formula & symmetry & method & result \\
\hline
AlNF6 & R-3 & ML-r²SCAN+U & m$_e$* (∥ ab) 11.5 m0 \\
Zn3Al4 & R-3m & ML-r²SCAN & imaginary part of the interband dielectric function at 1 eV 56.0 \\